Estimates for ideal, clean interfaces

crystal & functional & remark & result \\
\hline
Fm-3m Pt(110) on Fm-3m Rh(111) & estimated r2SCAN+rVV10 & - & separation work 4.13 J m-2 \\
YCo$_{5}$(10-10) (P6/mmm) grown on Nb$_{4}$O$_{5}$(100) (P4$_{2}$/nmc) & estimated r2SCAN+rVV10 & - & separation work 4.41 J m-2 \\
C2/m Nb2Se(100) on Pmn21 Te2SO7(010) & estimated r2SCAN+rVV10 & this method failed a lab check: work of separation & separation work 0.56 J m-2 \\
Hf$_{2}$Si(101) (I4/mcm) grown on ZrPtGe(001) (Pnma) & estimated r2SCAN+rVV10 & - & separation work 3.98 J m-2 \\
I4/mmm ZrAl3(101) on Fm-3m Li2Te(111) & estimated r2SCAN+rVV10 & this method failed a lab check: work of separation & separation work 0.71 J m-2 \\
P63/mmc Zr(0001) on P-3m1 BaMg2Bi2(0001) & estimated r2SCAN+rVV10 & this method failed a lab check: work of separation & separation work 1.66 J m-2 \\
NdHg(110) (Pm-3m) grown on TaAs$_{2}$(10-1) (C2/m) & estimated r2SCAN+rVV10 & - & separation work 1.99 J m-2 \\
Sn(110) (I4$_{1}$/amd) grown on Zr$_{5}$Te$_{4}$(110) (I4/m) & estimated r2SCAN+rVV10 & - & separation work 0.97 J m-2 \\
P4/nmm ZrSiSe(001) on Pnma Ni2Ge(100) & estimated r2SCAN+rVV10 & - & separation work 1.26 J m-2 \\
LiPd(10-11) (P-6m2) grown on YCu$_{5}$(10-10) (P6/mmm) & estimated r2SCAN+rVV10 & - & separation work 2.39 J m-2 \\
Ta$_{2}$N(0001) (P-31m) grown on CuInTe$_{2}$(001) (I-42d) & estimated r2SCAN+rVV10 & this method failed a lab check: work of separation & separation work 2.61 J m-2 \\
RbSmO$_{2}$(0001) (R-3m) grown on Ge(111) (Fd-3m) & estimated r2SCAN+rVV10 & - & separation work 0.5 J m-2 \\
Fm-3m Co2FeAl(110) on C2/m HgCdO2(100) & estimated r2SCAN+rVV10 & this method failed a lab check: work of separation & separation work 2.36 J m-2 \\
HfZrO$_{4}$(001) (P2$_{1}$) [ferroelectric hafnia (100)] grown on ZnSiN$_{2}$(010) (Pna2$_{1}$) & estimated r2SCAN+rVV10 & - & separation work 3.13 J m-2 \\
MoO$_{2}$(10-1) (P2$_{1}$/c) grown on LuPd(110) (Pm-3m) & estimated r2SCAN+rVV10 & - & separation work 2.76 J m-2 \\
Fm-3m Mg2Ge(110) on F-43m AlSb(100) & estimated r2SCAN+rVV10 & - & separation work 1.17 J m-2 \\
AlP(111)A (F-43m) grown on RbDyS$_{2}$(0001) (R-3m) & estimated r2SCAN+rVV10 & - & separation work 0.29 J m-2 \\
Cd(0001) on ZnGa2O4(001) (spinel structure) & estimated r2SCAN+rVV10 & this method failed a lab check: a work of adhesion's change between two substrates & ideal work of separation (W$_{sep}$) 0.86 J m-2 \\
Ta(110) in contact with quartz-type SiO$_{2}$(0001) & estimated r2SCAN+rVV10 & this method failed a lab check: a work of adhesion's change between two substrates & ideal work of separation (W$_{sep}$) 0.24 J m-2 \\
Pnma Co2Si(001) on P6/mmm MgB2(10-11) & estimated r2SCAN+rVV10 & - & separation work 3.45 J m-2 \\
Ba(110) in contact with AlF$_{3}$(01−12) & estimated r2SCAN+rVV10 & this method failed a lab check: a work of adhesion's change between two substrates & ideal work of separation (W$_{sep}$) 0.92 J m-2 \\
Ti$_{2}$C(100) (Fd-3m) grown on RuAs$_{2}$(101) (Pnnm) & estimated r2SCAN+rVV10 & this method failed a lab check: work of separation & separation work 3.48 J m-2 \\
Pm-3m YPd3(100) on I-42m Cu2HgGeS4(001) & estimated r2SCAN+rVV10 & this method failed a lab check: work of separation & separation work 2.44 J m-2 \\
TaGe$_{2}$(0001) (P6$_{2}$22) grown on HfGeO$_{4}$(103) (I4$_{1}$/a) & estimated r2SCAN+rVV10 & this method failed a lab check: work of separation & separation work 1.83 J m-2 \\
Ag(110) (Fm-3m) grown on K$_{2}$Se(110) (Fm-3m) & estimated r2SCAN+rVV10 & this method failed a lab check: work of separation & separation work 0.68 J m-2 \\
MoP(0001) (P-6m2) grown on BiI$_{3}$(01-12) (R-3) & estimated r2SCAN+rVV10 & this method failed a lab check: work of separation & separation work 2.06 J m-2 \\
V$_{3}$Sb(111) (Pm-3n) grown on Ge$_{4}$As$_{2}$Te$_{7}$(0001) (R-3m) & estimated r2SCAN+rVV10 & this method failed a lab check: work of separation & separation work 2.76 J m-2 \\
Pd(001) in contact with TeO$_{2}$(101) & estimated r2SCAN+rVV10 & this method failed a lab check: a work of adhesion's change between two substrates & ideal work of separation (W$_{sep}$) 1.11 J m-2 \\
Fm-3m ScSb(100) on R-3c NaNO3(10-14) & estimated r2SCAN+rVV10 & this method failed a lab check: work of separation & separation work 0.44 J m-2 \\
Pnnm CrB4(001) on Pm-3m Ni3Si(110) & estimated r2SCAN+rVV10 & - & separation work 4.83 J m-2 \\
NbIr(100) (P4/mmm) grown on Zr$_{3}$Ge(100) (P4$_{2}$/n) & estimated r2SCAN+rVV10 & - & separation work 5.12 J m-2 \\
P42/mnm ZnF2(101) on Fm-3m Rb2Se(111) & estimated r2SCAN+rVV10 & - & separation work 0.37 J m-2 \\